Estimates, from a fitted model

# ML-estimated shear wave velocity [km/s]; ML-estimated formation enthalpy [eV/atom]; ML-estimated thermal conductivity [W m⁻¹ K⁻¹]; ML-estimated T_m [kelvins]
AgGd2P3 is 2.60 -1.11 2.0 1708
Ba0.92Ni4Sb10.12Sn1.88 is 2.39 -0.31 11 1094
Ag2O0.79Se0.21 is 1.32 -0.23 0.75 1137
Sm4InNi (F-43m) is 1.87 -0.39 1.8 1075
PRuSe is 3.93 -0.59 15 1605
Ca2ZnInSb3 is 2.15 -0.66 1.4 1183
Zr1.12Ni0.0098Ir0.9702Sb0.9 is 2.52 -1.01 8 2117
GdAuO3 is 2.33 -2.05 4.0 1742